Rough figures, taken from calculations and perturbed at random.

For vacancy-mediated N diffusion on the O sublattice in monoclinic hafnium(IV) oxide (P21/c, charge state -1), the top of the highest hop in which the guest moves expected from approximate r2SCAN is about 3.16 eV.
Here the transition level above valence band (-3/-4) for the complex formed by B on the Be site and F on the O site (BBe–FO) in wurtzite beryllium monoxide (P63mc) (remark: B_Be–F_O(-3) can rearrange into a lower defect; B_Be–F_O(-4) can rearrange into a lower defect; B_Be–F_O(-4) may not be converged; B_Be–F_O can rearrange into a lower defect) is given by approximate HSE06 as about 8.0 eV.
For a Ta2AlC/GaN(000-1) stack (remark: this method failed its lab check), the hole barrier expected from approximate r2SCAN with HSE06 band edges is about 2.66 eV.
Evaluating the electron barrier for a cubic YMg(110) contact on cuprite Cu2O(110) (remark: this method failed a lab check: a barrier's change between two metals on one substrate) with approximate r2SCAN+rVV10 with HSE06 band edges gives about 0.72 eV.
For a system consisting of interstitial Mg diffusion in bixbyite scandium sesquioxide (Ia-3, charge state +2) (remark: 1 of the search's elastic bands or relaxations gave no result, which could hide a lower path), the approximate HSE06 migration barrier (in all three dimensions) is 0.94 eV.
Next is vacancy-mediated Hf diffusion on the Ga sublattice in zincblende gallium monophosphide (F-43m, charge state -2), where approximate HSE06 puts the migration barrier (in all three dimensions) at about 2.04 eV.
What does approximate r2SCAN give for the top of the highest hop in which the guest moves of vacancy-mediated Al diffusion on the Ge sublattice in rutile germanium(IV) oxide (P42/mnm, charge state -5) (remark: The guest and the vacancy have formal charges of one sign, so they may repel, and be kept together only by the definition)? about 1.6 eV.
Approximate r2SCAN | substitutional As on the N site at the In0.25Ga0.75N/GaN(0001) interface (2.85·10¹⁴ at./cm²) | energy relative to the main interface site (in place of N, in the interior of In0.25Ga0.75N) | about 0.2 eV
The lowest energy found relative to the nearest pair (charge +2, 4.91 Å apart) that approximate r2SCAN assigns to F on O's site next to F on O's site in HfSiO4 (I41/amd) is about 0.17 eV.
The energy relative to the main interface site (in place of Ga, in the interior of GaN) that approximate r2SCAN assigns to the Mg-for-Al or Mg-for-Ga substitution at the heterointerface of AlN on (0001)-oriented GaN (2.85·10¹⁴ at./cm²) is 0.07 eV.
Going by approximate r2SCAN, the activation energy of diffusion for Co migration by the vacancy mechanism in Ni (Fm-3m, fcc, on Ni's site, paired with a vacancy of Ni) should be about 2.3 eV.
Question: For the complex formed by Al on the Sc site and F on the O site (AlSc–FO) in cubic scandium sesquioxide (Ia-3), what is the lowest energy found relative to the nearest pair (charge +1, 3.87 Å apart) in approximate r2SCAN? Answer: 0.0 eV.
Our approximate PBE0 estimate of the metastable transition level above valence band (+1/0) for the complex formed by Si on the Zr site and Ta on the Zr site (SiZr–TaZr) in monoclinic zirconium(IV) oxide is 4.96 eV.
We consider cubic Mg2Ge(110)/monoclinic Cu2GeS3(010), for which the approximate r2SCAN+rVV10 with HSE06 band edges conduction offset (film less substrate) is 0.0 eV.
